| Crystal | Space group | Case | Theory | Remark | Result |
|---|---|---|---|---|---|
| melt-quenched amorphous La$_{0.37}$Ti$_{0.33}$Si$_{0.3}$O$_{1.815}$ | - | - | an ML model of a learned potential | - | mass density ρ$_m$ 4.61 g/cc |
| tetragonal Co1 Mg2 O3 | I$\bar{4}$ | - | ML-DFT-HSE06 | - | estimated energy gap 3.83 eV |
| VH2 on β-Ga2O3(100) | - | - | ML-DFT-r2SCAN | - | interface energy per unit area 0.94 J m-2 |
| ZrMo2N2 | P63/mmc | (10-11) surface | ML-DFT-PBEsol | - | surface energy σ 2.47 J m-2 |
| melt-quenched amorphous In$_{0.48}$Zn$_{0.43}$Ge$_{0.09}$O$_{1.33}$ | - | - | ML-r2SCAN+rVV10 | a learned potential made the glass | material density 6.20 g/cc |
| TiSi on diamond(111) | - | - | ML-r2SCAN with HSE06 band edges | this method failed a lab check | φ$_{Bn}$ 4.03 eV |
| monoclinic Au2 Ba2 Sn3 | C2/m | - | ML-DFT-r2SCAN | - | heat of formation -0.62 eV/atom |
| tetragonal O1 Os1 Si1 Th1 | P4/nmm | - | ML-DFT-r2SCAN | - | incompressibility 147 GPa |
| amorphous Ta62Co31Si7 oxide | - | - | ML-r2SCAN with HSE06's shift | a learned potential made the glass; this method failed a lab check | estimated E$_g$ (Tauc) 4.51 eV |
| Sc3PdPt2In3 | P-62m | - | ML-DFT-r2SCAN | - | incompressibility 118 GPa |
| monolayer GaS on Pb(100) | - | - | ML-r2SCAN+rVV10 with HSE06 band edges | this method failed a lab check | φ$_{Bn}$ 0.48 eV |
| melt-quenched amorphous Zn$_{0.81}$Si$_{0.1}$Ga$_{0.09}$O$_{1.145}$ | - | - | ML-r2SCAN+rVV10 | a learned potential made the glass | Young modulus 88 GPa |